Ba2Bi4Sb (space group I4/mmm), (112) surface by ML-r²SCAN => ΔE_F* (r2SCAN) -1.3 eV
Bi(0001) deposited on Ti-ended aluminium diboride-structured TiB₂(0001) by ML-r²SCAN+rVV10 (remark: this method failed a lab check) => ideal work of separation (W_sep) 2.0 J/m2
calcium in iridium at 650 K by ML-r²SCAN => free energy of grain boundary segregation -1.5 eV
Mn2 O5 Si1 (space group P4/mbm), (1 1 1) surface plane, from the bulk band edges by ML-HSE => VBM depth below vacuum 7.5 eV
Ru3Mg on amorphous ZrO2 by ML-r²SCAN (remark: a learned potential made the glass) => work of separation W_sep without relaxation 2.6 J/m2
amorphous SiO2/HfO2 with an oxide layer of 75% Y and 25% Sr by ML-r²SCAN (remark: a learned potential made the glass; this method failed a lab check; the HfO2 is largely crystalline) => Vth change -0.64 V
VRh3 on AlN(000-1) by ML-r²SCAN => specific interfacial energy 2.2 J/m2
As2 Ge1 Mg2 N6 Si1 (space group C2) by ML-r²SCAN => average lattice thermal conductivity κL at 300 K without isotope scattering (Boltzmann transport equation, r2SCAN) 31 W/m-K
O23 Sr6 W3 (space group Amm2) by ML-r²SCAN+rVV10 => estimated energy gap 2.6 eV
Si(001)–Ta₂Co interface, with Zr segregation by ML-r²SCAN => specific interfacial energy 0.1 J/m2
CaSnO₃/LaAl₀.₇₅Y₀.₂₅O₃ heterojunction on a (001) Sr₀.₅Ca₀.₅Zr₀.₇₅Ti₀.₂₅O₃ substrate by an ML model of a dielectric-dependent hybrid + spin-orbit coupling (remark: this method failed a lab check) => hole barrier from CaSnO₃ into LaAl₀.₇₅Y₀.₂₅O₃ -0.8 eV
Al2 Bi1 Ca3 O10 Tb1 (space group Pmc2₁) by ML-HSE => ε∞ 3.9